Machine-learning estimates, not calculations

Q: What does estimated r2SCAN+rVV10 give for Pmc21 AlInN2(010) [wurtzite (10-10)] on Fm-3m Rb2S(111)?
A: The work of separation per unit area is 0.74 J m-2.

Q: What does estimated r2SCAN+rVV10 give for a film of Ti₃AlN(110) on HfTe₃(001)?
A: The work of separation per unit area is 3.35 J m-2.

Task: estimate the estimated r2SCAN+rVV10 result for a film of RuO₂(110) on LuNiSb(100) (remark: this method failed a lab check: work of separation).
Answer: work of separation per unit area 2.91 J m-2

Q: What does estimated r2SCAN+rVV10 give for a film of Ta₃AlC₂(0001) on YTaO₄(010) (remark: this method failed a lab check: work of separation)?
A: The work of separation per unit area is 1.68 J m-2.

Task: estimate the estimated r2SCAN+rVV10 result for a film of CdO(100) on AlP(100).
Answer: work of separation per unit area 1.79 J m-2

Q: What does estimated r2SCAN+rVV10 give for a film of CdSiAs₂(101) on LiAlSi(110)?
A: The work of separation per unit area is 0.88 J m-2.

Q: What does estimated r2SCAN+rVV10 give for Fm-3m Pd(100) on Im-3m Na(100)?
A: The work of separation per unit area is 1.91 J m-2.

Task: estimate the estimated r2SCAN+rVV10 result for a film of Co₂MnGe(110) on GaAs(110) (remark: this method failed a lab check: work of separation).
Answer: work of separation per unit area 2.21 J m-2

Task: estimate the estimated r2SCAN+rVV10 result for the Pb(111)/MgWO₄(1̄11) interface (remark: this method failed a lab check: a work of adhesion's change between two substrates).
Answer: interface separation energy 0.35 J m-2

Task: estimate the estimated r2SCAN+rVV10 result for a film of Ru₄Si₃(001) on SrZn₂P₂(0001) (remark: this method failed a lab check: work of separation).
Answer: work of separation per unit area 1.92 J m-2

Q: What does estimated r2SCAN+rVV10 give for Cmcm CaTi2O4(001) on F-43m BP(100) (remark: this method failed a lab check: work of separation)?
A: The work of separation per unit area is 1.98 J m-2.

Q: What does estimated r2SCAN+rVV10 give for the Ag(001)/rutile-type TiO₂(110) interface (remark: this method failed a lab check: a work of adhesion's change between two substrates)?
A: The interface separation energy is 1.07 J m-2.

Task: estimate the estimated r2SCAN+rVV10 result for a film of Mg₃Sb₂(101̄1) on GaGeTe(0001).
Answer: work of separation per unit area 0.25 J m-2

Task: estimate the estimated r2SCAN+rVV10 result for R-3m YOF(0001) on Cmcm La3TaO7(001).
Answer: work of separation per unit area 0.75 J m-2

Task: estimate the estimated r2SCAN+rVV10 result for a film of TaRu(101) on TiS₂(0001) (remark: this method failed a lab check: work of separation).
Answer: work of separation per unit area 2.47 J m-2

Q: What does estimated r2SCAN+rVV10 give for a film of ScTe(101̄0) on Ge₄As₂Te₇(0001) (remark: this method failed a lab check: work of separation)?
A: The work of separation per unit area is 0.32 J m-2.

Task: estimate the estimated r2SCAN+rVV10 result for a film of Ca(111) on BAs(110) (remark: this method failed a lab check: work of separation).
Answer: work of separation per unit area 1.92 J m-2

Task: estimate the estimated r2SCAN+rVV10 result for a film of InTe(111) on BiTi₈O₇(010).
Answer: work of separation per unit area 1.07 J m-2

Task: estimate the estimated r2SCAN+rVV10 result for a film of Ni₃Se₂(101̄1) on TlAsS₂(001) (remark: this method failed a lab check: work of separation).
Answer: work of separation per unit area 0.52 J m-2

Q: What does estimated r2SCAN+rVV10 give for a film of YNiSb(100) on PbClF(001)?
A: The work of separation per unit area is 0.65 J m-2.

Task: estimate the estimated r2SCAN+rVV10 result for a film of V₃B₂(100) on Nb(110).
Answer: work of separation per unit area 5.34 J m-2

Q: What does estimated r2SCAN+rVV10 give for a film of NiB(111) on Ag₃PSe₄(010) (remark: this method failed a lab check: work of separation)?
A: The work of separation per unit area is 0.94 J m-2.

Task: estimate the estimated r2SCAN+rVV10 result for a film of Ni(100) on ScTaO₄(010) (remark: this method failed a lab check: work of separation).
Answer: work of separation per unit area 1.53 J m-2

Task: estimate the estimated r2SCAN+rVV10 result for Im-3m Ta(100) on P4/mbm V3B2(100).
Answer: work of separation per unit area 5.26 J m-2